Estimates, from a fitted model

# ML-estimated band gap [eV]
TaCo0.99Mg0.01O4: 2.25
LaPt2.72Mn4.28O12: 1.43
Mn0.98Ti0.02I: 2.45
K2CrCuSe4: 0.97
Ba0.55Pb0.45S: 1.95
MnHo2O4: 3.71
Tb4.85Sm0.15AgS8: 2.24
Ru0.8Os0.2S1.95: 1.42